Estimated by a model fitted to DFT

1. fluorite-type calcium fluoride [Fm3̄m], diffusion of interstitial vanadium, 1+ charge state: surrogate r²SCAN migration barrier 1.68 eV
2. hexagonal lanthanum oxide [P3̄m1], diffusion of interstitial phosphorus, 3+ charge state: estimated HSE06 migration barrier 1.85 eV
3. C [Fd-3m], Bi migration by the vacancy mechanism, diamond-cubic, on C's site, paired with a vacancy of C, charge -2: ML-r²SCAN migration barrier 9.38 eV
4. monoclinic zirconia [P2₁/c], diffusion of interstitial tungsten, neutral charge state: ML-estimated r²SCAN migration barrier 2.79 eV
5. InP [F-43m], S migration by the interstitial mechanism, zinc-blende, charge +2: estimated r²SCAN migration barrier 1.23 eV
6. ZnO [P63mc], Ti migration by the interstitial mechanism, wurtzite, charge +4: surrogate r²SCAN migration barrier 1.42 eV
7. Al2O3 [C2/m], Br migration by the interstitial mechanism, θ-phase, charge +3: estimated r²SCAN migration barrier 0.96 eV
8. rhombohedral lanthanum aluminate [R3̄c], diffusion of interstitial cobalt, 1+ charge state: surrogate r²SCAN migration barrier 1.25 eV
9. 3C-silicon carbide [F4̄3m], diffusion of interstitial vanadium, 1+ charge state: surrogate HSE06 migration barrier 2.41 eV
10. bixbyite scandium oxide [Ia3̄], scandium-vacancy-assisted migration of scandium-site tungsten, neutral charge state: ML-predicted r²SCAN migration barrier 3.28 eV
11. α-quartz germanium dioxide [P3₁21], diffusion of interstitial hydrogen, 1- charge state: ML-predicted r²SCAN migration barrier 0.7 eV
12. wurtzite gallium nitride [P6₃mc], diffusion of interstitial nickel, 3+ charge state: ML-HSE06 migration barrier 1.44 eV
13. polar orthorhombic hafnium oxide [Pca2₁], oxygen-vacancy-assisted migration of oxygen-site phosphorus, 1+ charge state: ML-predicted r²SCAN migration barrier 1.65 eV
14. rhombohedral lithium tantalate [R3c], diffusion of interstitial gallium, 3+ charge state: ML-predicted r²SCAN migration barrier 1.89 eV
15. α-quartz silica [P3₂21], oxygen-vacancy-assisted migration of oxygen-site arsenic, 3+ charge state: ML-r²SCAN migration barrier 3.57 eV
16. Nb [Im-3m], Sn migration by the vacancy mechanism, bcc, on Nb's site, paired with a vacancy of Nb: ML-predicted r²SCAN migration barrier 1.11 eV